Estimated by a model fitted to DFT

ML-r2SCAN+rVV10 gives TiH<sub>2</sub>(112) (I4/mmm)/Ga<sub>2</sub>Se<sub>3</sub>(010) (Cc) (remark: this method failed a lab check: work of separation) a work of separation of 1.28 J/m2. ML-r2SCAN+rVV10 gives Bi<sub>4</sub>Se<sub>3</sub>(0001) (R-3m)/Ag<sub>3</sub>PS<sub>4</sub>(010) (Pmn2<sub>1</sub>) (remark: this method failed a lab check: work of separation) a work of separation of 0.36 J/m2. ML-r2SCAN+rVV10 gives SrMg<sub>2</sub>As<sub>2</sub>(0001) (P-3m1)/InAs(111)A (F-43m) a work of separation of 0.91 J/m2. ML-r2SCAN+rVV10 gives Al(111) on a GeO<sub>2</sub>(100) (rutile type) substrate (remark: this method failed a lab check: a work of adhesion's change between two substrates) a work of separation of 1.49 J/m2. ML-r2SCAN+rVV10 predicts that Pb(110) (Fm-3m)/SrSnO<sub>3</sub>(001) (Pnma) (remark: this method failed a lab check: work of separation) has a work of separation of 0.8 J/m2. ML-r2SCAN+rVV10 predicts that Fm-3m Ca(111) on I-42d CuInS2(101) (remark: this method failed a lab check: work of separation) has a work of separation of 2.22 J/m2. ML-r2SCAN+rVV10 predicts that PdTe<sub>2</sub>(0001) (P-3m1)/KYS<sub>2</sub>(0001) (R-3m) (remark: this method failed a lab check: work of separation) has a work of separation of 0.32 J/m2. ML-r2SCAN+rVV10 predicts that NbPd<sub>3</sub>(101) (I4/mmm)/CdSnAs<sub>2</sub>(110) (I-42d) (remark: this method failed a lab check: work of separation) has a work of separation of 2.63 J/m2. ML-r2SCAN+rVV10 gives Ba<sub>2</sub>ZrS<sub>4</sub>(001) (I4/mmm)/K<sub>2</sub>PdCl<sub>6</sub>(111) (Fm-3m) a work of separation of 0.54 J/m2. ML-r2SCAN+rVV10 gives Y<sub>2</sub>BiO<sub>2</sub>(001) (I4/mmm)/Ca<sub>2</sub>ZnN<sub>2</sub>(001) (I4/mmm) (remark: this method failed a lab check: work of separation) a work of separation of 1.2 J/m2. ML-r2SCAN+rVV10 gives GeTe(111) (Fm-3m)/ZnS(10-10) (P6<sub>3</sub>mc) [4H polytype] a work of separation of 0.45 J/m2. ML-r2SCAN+rVV10 gives Pnma Cr3C(011) on Fd-3m HfMo2(100) a work of separation of 5.15 J/m2. ML-r2SCAN+rVV10 predicts that C2/m Nb2Se(001) on R-3m NaTmS2(10-14) (remark: this method failed a lab check: work of separation) has a work of separation of 0.79 J/m2. ML-r2SCAN+rVV10 predicts that P6322 Ni3N(10-11) on I4/mmm In(101) has a work of separation of 3.2 J/m2. ML-r2SCAN+rVV10 predicts that PbTe(110) (Fm-3m)/ScVO<sub>4</sub>(101) (I4<sub>1</sub>/amd) has a work of separation of 0.6 J/m2. ML-r2SCAN+rVV10 predicts that SrSi<sub>6</sub>N<sub>8</sub>(110) (Imm2)/CaF<sub>2</sub>(110) (Fm-3m) has a work of separation of 1.01 J/m2.